# A fitted model's guesses (not simulated directly)

When the C6 Hf1 (10-17) surface [R-3m, No. 166] is calculated with ML-r2SCAN, the E_vac − EF is 3.91 eV.

We ran ML-HSE06 on BiCu3(OH)6Cl3 [P-3m1] and found that its ε_inf is 3.50.

When the Ba1 F2 (100) surface [Pnma, No. 62] (from the bulk band edges) is calculated with ML-HSE06, the ionization potential is 8.95 eV.

We ran ML-r2SCAN with HSE06 band edges on a missing beryllium atom in Be1 Ca5 Mn11 P12 Zn1 [P1, No. 1] (remark: further charges may be stable) and found that its (0/−) level relative to the valence band maximum is 0.38 eV.

We ran an ML model of a dielectric-dependent hybrid with spin–orbit coupling on the K0.5Ag0.5NbO3/NaTaO3 interface (substrate: YScO3(001)) (remark: this method failed a lab check) and found that its band offset CBM(NaTaO3) − CBM(K0.5Ag0.5NbO3) is 0.94 eV.

When nickel incorporated on the magnesium sublattice in Al1 Cu1 Mg2 Se4 [I-42m, No. 121] is calculated with ML-DD-RSH-CAM (remark: further charges may be stable), the (+/0) level relative to the valence band maximum is 1.08 eV.

When ordered Ba0.25Sr0.75O [Pm-3m, No. 221] is calculated with ML-r2SCAN+rVV10 (remark: without LO-TO splitting), the highest-frequency Γ mode without LO–TO splitting is 310 1/cm.

We ran ML-r2SCAN with HSE06 band edges on interstitial V in NaVAg3BiO6 [Amm2] (in the growth that favours it most) (remark: further charges may be stable) and found that its defect formation energy with EF halfway between the VBM and CBM is 4.77 eV.

We ran ML-HSE06 on oxygen incorporated on the magnesium sublattice in ordered MgSe0.2S0.8 [I4/mmm, No. 139] (remark: further charges may be stable) and found that its (+/0) level relative to the valence band maximum is 0.59 eV.

When H7 La1 Mg2 [P41212, No. 92] is calculated with ML-HSE06, the estimated bandgap energy is 3.45 eV.

When Cl6 K6 Li3 O28 Ta1 [P-1, No. 2] is calculated with ML-r2SCAN, the ε_inf is 2.28.

We ran ML-r2SCAN+rVV10 on Ni (001)/Re-terminated rhenium diboride-type ReB2 (0001) (remark: this method failed a lab check) and found that its separation work is 5.35 J/m2.